* Hf3TiN4 in Pm-3m, N migration by the vacancy mechanism, path: the easiest: ML-r2SCAN on a learned potential's paths E_m 2.87 eV
* Hf2PbO6 in P42/mnm, lead vacancy diffusion, ion charge: 2, path: the easiest: ML-r2SCAN on a learned potential's paths E_m 2.47 eV
* La2CoScO6 in Fm-3m, Sc migration by the vacancy mechanism, charge: 2, path: the easiest: ML-r2SCAN+U on a learned potential's paths E_m 3.19 eV
* La3BN in Pm-3m, migration of the lanthanum interstitial, ion charge: 2, path: the easiest: ML-HSE06 on a learned potential's paths E_m 0.33 eV
* calcium pyroarsenate in P-1, arsenic vacancy diffusion, ion charge: 2, path: the easiest: ML-HSE06 on a learned potential's paths E_m 1.48 eV
* Ga3Pb3Ge2SbO14 in P321, migration of the lead interstitial, ion charge: 2, path: the easiest: ML-r2SCAN on a learned potential's paths E_m 0.32 eV
* Ag6Ga3In2Ti3 in Pmmm, gallium vacancy diffusion, path: the easiest: ML-r2SCAN on a learned potential's paths E_m 0.90 eV
* BiAlCdTe in Pmn21, migration of the tellurium interstitial, path: the easiest: ML-HSE06 on a learned potential's paths E_m 0.36 eV
* ZrBa2O4 in Pbam, barium vacancy diffusion, ion charge: 2, path: the easiest: ML-r2SCAN on a learned potential's paths E_m 0.58 eV
* Zr3ON3 in I-43m, oxygen vacancy diffusion, path: the easiest: ML-r2SCAN on a learned potential's paths E_m 2.30 eV
* manganese in Im-3m, migration of the manganese interstitial, path: the easiest: ML-r2SCAN on a learned potential's paths E_m 0.28 eV
* Nb13Hf2Si9C2 in Pm-3m, hafnium vacancy diffusion, path: the easiest: ML-r2SCAN on a learned potential's paths E_m 2.60 eV
* WLaO4 in C2/c, oxygen vacancy diffusion, ion charge: -2, path: the easiest: ML-r2SCAN+U on a learned potential's paths E_m 0.68 eV
* ordered BSe0.9375S0.0625 in Cm, migration of the sulfur interstitial, ion charge: 2, path: the easiest: ML-r2SCAN+rVV10 on a learned potential's paths E_m 0.67 eV
* PbZn2O4 in P4122, migration of the zinc interstitial, ion charge: 2, path: the easiest: ML-r2SCAN on a learned potential's paths E_m 0.31 eV
* CaCuCl4 in Cmc21, Ca migration by the vacancy mechanism, charge: 2, path: the easiest: ML-r2SCAN+U on a learned potential's paths E_m 0.84 eV
* hexagonal perovskite Ta4Ba5O15, barium vacancy diffusion, ion charge: 2, path: the easiest: ML-r2SCAN on a learned potential's paths E_m 1.13 eV
* TiBa3O6 in R-3, oxygen vacancy diffusion, ion charge: -2, path: the easiest: ML-r2SCAN on a learned potential's paths E_m 0.78 eV
* magnesium gallate in Fd-3m, oxygen vacancy diffusion, ion charge: -2, path: the easiest: ML-r2SCAN on a learned potential's paths E_m 1.01 eV
* ZrTi2O in P4/mmm, oxygen vacancy diffusion, path: the easiest: ML-r2SCAN on a learned potential's paths E_m 2.37 eV
* silver indium selenide in R-3m, silver vacancy diffusion, path: the easiest: ML-r2SCAN on a learned potential's paths E_m 0.30 eV
* Ga2MgGeP4 in I-42m, phosphorus vacancy diffusion, ion charge: -3, path: the easiest: ML-HSE06 on a learned potential's paths E_m 1.17 eV
* BaBi2Te4 in Pnma, Bi migration by the interstitial mechanism, charge: 2, path: the easiest: ML-r2SCAN on a learned potential's paths E_m 0.72 eV
* NbTa2S6 in P-31m, sulfur vacancy diffusion, ion charge: -2, path: the easiest: ML-HSE06 on a learned potential's paths E_m 1.36 eV